Estimated by a model fitted to DFT

Calculations on Be substituting for Si as a nearest neighbour of the N_i defect in 4H-SiC (P63mc) with ML-estimated HSE06 (remark: shallow levels aren't counted) yield a E(0/-1) − E_VBM of 1.41 eV.

Calculations on a complex of a missing silicon atom and an extra, interstitial copper atom in diamond cubic Si with ML-estimated HSE06 (remark: shallow levels aren't counted) yield a 0/-1 level below the conduction band minimum of 0.48 eV.

Calculations on Ca replacing a Ti atom paired with N in place of one O atom in anatase TiO2 with ML-HSE06 (remark: shallow levels aren't counted) yield a position of the +3/0 level above the VBM of 2.39 eV.

With ML-estimated HSE06, we obtain for a Se_P substitution beside substitutional As on the P sublattice in zinc-blende GaP a pair binding energy at total charge +1 of -0.04 eV.

With ML-HSE06, we obtain for magnesium replacing a tin atom next to interstitial hydrogen in rutile SnO2 (remark: shallow levels aren't counted) a transition level above valence band (0/-1) of 0.86 eV.

Calculations on the Re_Al-Ti_Al complex in wurtzite AlN (P63mc) with ML-estimated HSE06 yield a binding energy with pair and constituents neutral of 0.6 eV.

With ML-HSE06, we obtain for a vacancy on the O sublattice and a single F interstitial side by side in rock-salt MgO a binding energy for v_O(+2) + F_i(-1) → v_O–F_i(+1) of 2.76 eV.

With ML-estimated r2SCAN, we obtain for Co migration by the interstitial mechanism in GeO2 (P3121) (α-quartz, charge +3) a diffusion barrier of 0.45 eV.